| Crystal | Space group | System | Method | Result |
|---|---|---|---|---|
| orthorhombic Cs₂Co₃S₄ | Ibam, orthorhombic | - | ML-DFT-r2SCAN | transverse sound velocity 2.14 km s⁻¹ |
| EuCo2(VO4)2 | R-3 | - | ML-r2SCAN+U | net magnetic moment μ 0.445 μB/atom |
| orthorhombic YPt₆Zn₆ | Immm, orthorhombic | - | ML-DFT-r2SCAN | imaginary part of the interband dielectric function at 1.25 eV 29.8 |
| monoclinic Cu₃HgS₈ | C2/m, monoclinic | - | ML-r2SCAN+rVV10 | Drude plasma energy (maximum over directions) 3.12 eV |
| Ag2BeGeTe4 | I-4 | - | ML-DFT-r2SCAN | F_vib(1000 K) -475 meV per atom |
| AlB5O8(OH)2 | C2 | - | ML-DFT-r2SCAN | highest figure of merit for piezoelectric energy harvesting 3.67 GPa |
| LiGdGeO4 | Pbcn | - | ML-r2SCAN shifted to the HSE06 gap | optical absorption edge at 10 μm⁻¹ (direct transitions only) 6.66 eV |
| HfTi7 | Immm | - | ML-DFT-r2SCAN | T_Debye 386 K |
| cubic Li₂NaFeCl₆ | Fm3̄m, cubic | - | ML-r2SCAN+U+rVV10 | elastic modulus (E) 40.5 GPa |
| triclinic SrCr₂Ag₂OF₈ | P1̄, triclinic | - | ML-DFT-r2SCAN | predicted derivative of the smallest direct gap with respect to ln V -1.12 eV |
| rhombohedral KSr₂Pt | R3̄m, rhombohedral | - | ML-r2SCAN+rVV10 | theoretical density 3.77 g/cm3 |
| orthorhombic Fe₅Co₁₂Si₃Ru₁₀ | Ama2, orthorhombic | - | ML-DFT-r2SCAN | unscreened Drude ħω_p 3.17 eV |
| rhombohedral Ca₁₈Zr₃Re₇IrAu₃ | R3m, rhombohedral | - | ML-DFT-r2SCAN | C44 21.4 GPa |
| orthorhombic Sr₃Ni₄ | Immm, orthorhombic | - | ML-DFT-r2SCAN | resistivity–mean free path product along the best axis 17.2 ×10⁻¹⁶ Ω m² |
| rhombohedral Li₂Mg₂ScAsS₆ | R3, rhombohedral | - | ML-r2SCAN shifted to the HSE06 gap | index of refraction at 589 nm 2.83 |
| orthorhombic MnW₃B₄ | Pmm2, orthorhombic | - | ML-DFT-r2SCAN | B 319 GPa |
| orthorhombic Co₂Ge₃O₈ | Pmn2₁, orthorhombic | - | ML-DFT-r2SCAN | predicted min. direct gap 1.39 eV |
| cubic CsRb₇Li₁₆As₈ | P4̄3m, cubic | - | ML-DFT-r2SCAN | IIR of the strongest band 2866 km/mol |
| orthorhombic ScSbSe₃ | Cmcm, orthorhombic | at a temperature of 300 K | ML-DFT-r2SCAN | median mean free path of heat-carrying phonons 15.3 nm |
| monoclinic Na₂CaHfTe₄ | P2/m, monoclinic | - | ML-DFT-r2SCAN | volume 30.6 Å³ per atom |
| monoclinic BaCaAg₂Sb₂ | Cc, monoclinic | - | ML-r2SCAN+rVV10 | phonon band center 104 cm-1 |
| breathing pyrochlore LiGaCr₄S₈ | - | - | ML-DFT-r2SCAN | C11 129 GPa |
| MgCo2SiC | P-4m2 | - | ML-DFT-r2SCAN | imaginary part of the interband dielectric function at 1 eV 26.3 |
| cubic K₂Ca₃Sc₂F₁₄ | I2₁3, cubic | at a temperature of 300 K | ML-DFT-r2SCAN | anharmonic linewidth/frequency (heat-capacity-weighted, %) 6.02 |